Estimated by a model fitted to DFT

Crystal, Method, Remark, Result
Pnma NiGe(101) on P63mc InN(10-10), ML-estimated r2SCAN+rVV10, this method failed a lab check: work of separation, ideal work of separation (W_sep) 1.98 J/m^2
Ga(010)–Nb2C(01−12) interface, ML-estimated r2SCAN+rVV10, "this method has passed no lab check, and failed one on pairs that react", separation work 3.3 J/m^2